Machine-learning estimates, not calculations

Q: What does surrogate r2SCAN+rVV10 give for a cubic TaN (100)/Ag (110) junction?
A: The separation work is 1.6 J/m².

Task: estimate the surrogate r2SCAN+rVV10 result for CuPd (110) bonded to Sr-terminated SrMoO3 (001) (remark: this method has passed no lab check, and failed one on pairs that react).
Answer: ideal work of separation (W_sep) 1.5 J/m²

Q: What does surrogate r2SCAN+rVV10 give for an In (110)/HfW2 (111) junction?
A: The separation work is 3.7 J/m².

Q: What does surrogate r2SCAN+rVV10 give for Pnma Sb2Se3(100) on I4/mcm BaTe2(112)?
A: The separation work is 0.3 J/m².